Calculated results with some random noise added

ferroelectric orthorhombic HfO2, Ti on Hf's site next to interstitial O by approximate HSE06 → fixed-charge binding energy for Ti_Hf(0) + O_i(-2) → Ti_Hf–O_i(-2) 0.18 eV
alpha-quartz SiO2 in P3221, C on O's site next to Mg on Si's site by approximate HSE06 (remark: C_O–Mg_Si(-4) may not be converged) → energy gain upon C_O(-2) + Mg_Si(-2) → C_O–Mg_Si(-4) -3.66 eV
β-Ga2O3 in C2/m, Be occupying one Ga site next to H at an interstitial site by approximate HSE06 → binding energy (positive if they attract) (Be_Ga(0) + H_i(+1) → Be_Ga–H_i(+1)) 0.51 eV
hexagonal La2O3 in P-3m1, Zr-on-La substitution with the O monovacancy as its nearest neighbour by approximate HSE06 → binding energy (positive if they attract) (Fermi level at the conduction band's bottom) 0.46 eV
4H-SiC in P63mc, nearest-neighbour configuration of the V_Si defect and S on the C sublattice by approximate HSE06 (remark: S_C–v_Si can rearrange into a lower defect; v_Si can rearrange into a lower defect) → binding energy (positive if they attract) (S_C(+2) + v_Si(-2) → S_C–v_Si(0)) 4.66 eV
Hf0.5Zr0.5O2 in hafnia's polar orthorhombic form, with Hf and Zr in alternate (001) planes, Ta_Hf-Y_Hf complex by approximate HSE06 (remark: some electrons of Ta_Hf–Y_Hf(-5) may be the host's own; Ta_Hf–Y_Hf(-5) may not be converged; some electrons of Ta_Hf(-4) may be the host's own) → binding energy of the complex formed via Ta_Hf(-4) + Y_Hf(-1) → Ta_Hf–Y_Hf(-5) -0.81 eV
diamond cubic Si, Ge on the Si sublattice and C at an interstitial site side by side by approximate HSE06 → binding energy for Ge_Si(0) + C_i(-1) → Ge_Si–C_i(-1) 0.16 eV
bixbyite Sc2O3, Al on Sc's site next to Mg on Sc's site by approximate HSE06 (remark: the host may rearrange around Al_Sc–Mg_Sc(+1); the host may rearrange around Mg_Sc(+1)) → reaction energy gain for Al_Sc(0) + Mg_Sc(+1) → Al_Sc–Mg_Sc(+1) 0.35 eV
monoclinic ZrO2, single Sc atom replacing Zr paired with one H atom in an interstitial position at nearest-neighbour distance by approximate HSE06 → binding energy of the +1 complex 0.11 eV
wurtzite GaN in P63mc, nearest-neighbour configuration of substitutional C on the Ga site and the N interstitial by approximate HSE06 → complex binding energy for total charge +1 2.26 eV
zinc-blende GaSb, Be_Ga-Ga_Sb complex by approximate HSE06 → binding energy of the -3 complex -1.02 eV
h-BN, N on B's site next to N on B's site by approximate HSE06 → association energy for N_B(+1) + N_B(+1) → N_B–N_B(+2) -1.6 eV
α-Al2O3, Cu at an interstitial site and one C atom in place of a host O atom on neighbouring sites by approximate HSE06 (remark: the host may rearrange around C_O–Cu_i(-3); the host may rearrange around Cu_i(-1); a level of C_O–Cu_i may be missing) → energy lowering upon pairing, C_O(-2) + Cu_i(-1) → C_O–Cu_i(-3) 0.41 eV
bixbyite Y2O3, H at an interstitial site adjacent to one O atom in an interstitial position by approximate HSE06 → binding energy of the -3 complex -0.06 eV
zircon-type ZrSiO4, F-on-O substitution in the first coordination shell of an extra H atom between lattice sites by approximate HSE06 (remark: the host may rearrange around F_O(-1)) → pair binding energy (F_O(-1) + H_i(-1) → F_O–H_i(-2)) -0.17 eV
wurtzite AlN, Ca_Al-Mg_Al complex by approximate HSE06 → binding energy (positive if they attract) (Ca_Al(0) + Mg_Al(0) → Ca_Al–Mg_Al(0)) 0.57 eV